Estimated by a model fitted to DFT

compound, theory, remark, work of separation [J/m2]
P6/mmm YB2(10-11) on P4mm BaTiO3(110), ML-predicted r²SCAN+rVV10, this method failed a lab check: work of separation, 1.53
orthorhombic BaAg2(121)/β-DyH2(111) junction, ML-predicted r²SCAN+rVV10, -, 1.17
tetragonal molybdenum dioxide (001)/cubic lutetium titanate (100) junction, ML-predicted r²SCAN+rVV10, this method failed a lab check: work of separation, 1.88
Im-3m Fe(111) on Fm-3m MgO(100), ML-predicted r²SCAN+rVV10, this method failed a lab check: work of separation, 0.92
tetragonal germanium dioxide (110)/rhombohedral rubidium iodate (11-20) junction, ML-predicted r²SCAN+rVV10, -, 1.3
hexagonal Nb5N6(0001)/hexagonal vanadium aluminum carbide (0001) junction, ML-predicted r²SCAN+rVV10, -, 2.45
cubic V3Sb(110)/monoclinic CuAl(001) junction, ML-predicted r²SCAN+rVV10, -, 4.23
tetragonal Ba2ZrO4(110)/rhombohedral copper indium oxide (01-12) junction, ML-predicted r²SCAN+rVV10, -, 0.97
NaCl-type PaAs(100)/trigonal magnesium antimonide (01-11) junction, ML-predicted r²SCAN+rVV10, this method failed a lab check: work of separation, 0.68
face-centered cubic platinum(100)/cubic CoGa(111) junction, ML-predicted r²SCAN+rVV10, -, 4.44
F-43m LiZnP(110) on I-42d CuGaSe2(103), ML-predicted r²SCAN+rVV10, -, 0.75
tetragonal cobalt distannide (101)/tetragonal gold(I) iodide (001) junction, ML-predicted r²SCAN+rVV10, this method failed a lab check: work of separation, 0.28
tetragonal InGaP2(100) [zincblende (110)]/orthorhombic lanthanum gallate (001) junction, ML-predicted r²SCAN+rVV10, -, 1.42
C2/c SrGa4O7(001) on F-43m YPtSb(110), ML-predicted r²SCAN+rVV10, -, 2.06
cubic magnesium germanide (110)/cubic antiperovskite Na3OCl(110) junction, ML-predicted r²SCAN+rVV10, -, 0.96
face-centered cubic aluminum(100)/L12 ThRh3(100) junction, ML-predicted r²SCAN+rVV10, -, 6.36
hexagonal zirconium(10-11)/fluorite-type PtIn2(110) junction, ML-predicted r²SCAN+rVV10, -, 3
tetragonal Nb4O5(101)/rhombohedral KHoS2(0001) junction, ML-predicted r²SCAN+rVV10, this method failed a lab check: work of separation, 0.87
I4/mcm CuAl2(101) on P4/mmm TiAl(101), ML-predicted r²SCAN+rVV10, -, 2.92
CsCl-type YAg(110)/orthorhombic Zr2Se(100) junction, ML-predicted r²SCAN+rVV10, -, 1.77
P63/mmc NbSe2(0001) on Pm-3m LaSn3(111), ML-predicted r²SCAN+rVV10, -, 1.08
cubic cesium auride (100)/cubic cobalt chromite (100) junction, ML-predicted r²SCAN+rVV10, -, 1.78
body-centered cubic molybdenum(111)/cubic silicon(100) junction, ML-predicted r²SCAN+rVV10, this method failed a lab check: work of separation, 4.13
orthorhombic CaTi2O4(010)/rhombohedral boron subphosphide (01-12) junction, ML-predicted r²SCAN+rVV10, this method failed a lab check: work of separation, 3.27
P-3m1 La2O3(0001) on Immm CsS(010), ML-predicted r²SCAN+rVV10, -, 0.45
interface between zinc(0001) and YB-terminated aluminium diboride-structured yttrium diboride (11−21), ML-predicted r²SCAN+rVV10, "this method has passed no lab check, and failed one on pairs that react", 1.81
tetragonal copper aluminum diselenide (110)/cubic lead telluride (110) junction, ML-predicted r²SCAN+rVV10, -, 0.49
tetragonal TaMoN(001)/tetragonal trinickel phosphide (110) junction, ML-predicted r²SCAN+rVV10, -, 2.16
monoclinic Cu6Sn5(001)/trigonal tantalum hemicarbide (01-11) junction, ML-predicted r²SCAN+rVV10, -, 2.66
tetragonal CuAu(001)/cubic cesium chloride (110) junction, ML-predicted r²SCAN+rVV10, this method failed a lab check: work of separation, 0.59
interface between ruthenium(0001) and B-terminated aluminium diboride-structured yttrium diboride (0001), ML-predicted r²SCAN+rVV10, "this method has passed no lab check, and failed one on pairs that react", 5.95
tetragonal NbRu(101)/orthorhombic barium cerate (001) junction, ML-predicted r²SCAN+rVV10, this method failed a lab check: work of separation, 2.27